- Lu$_9$V$_3$Se$_{14}$O$_7$ (space group No. 63): ML-r2SCAN meta-GGA elastic constant (C11) 125 GPa
- RaMnIrO$_6$ (space group No. 149): ML-r²SCAN+U and HSE06 elastic constant (C11) 194 GPa
- Rb$_4$GeSiS$_6$ (space group No. 8): ML-r²SCAN+rVV10 elastic constant (C11) 36 GPa
- CuGaMoO$_5$ (space group No. 61): ML-r2SCAN meta-GGA elastic constant (C11) 190 GPa
- Eu$_2$NiIrO$_6$ (space group No. 14): ML-r2SCAN meta-GGA elastic constant (C11) 256 GPa
- SrMg5Te6 (space group C2/m): ML-r²SCAN+rVV10 elastic constant (C11) 83 GPa
- KGdPtO$_3$ (space group No. 12): ML-r2SCAN meta-GGA elastic constant (C11) 234 GPa
- CsBi$_2$AgS$_4$ (space group No. 36): ML-r²SCAN+rVV10 elastic constant (C11) 74 GPa
- V$_2$RhAl$_2$ (space group No. 139): ML-r2SCAN meta-GGA elastic constant (C11) 280 GPa
- Tb10HfZrGa4Bi4 (space group Pc): ML-r2SCAN meta-GGA elastic constant (C11) 115 GPa
- Ni3Au2Zn4 (space group C2/m): ML-r2SCAN meta-GGA elastic constant (C11) 222 GPa
- Mg4Ir2AuFe (space group P-6m2): ML-r2SCAN meta-GGA elastic constant (C11) 197 GPa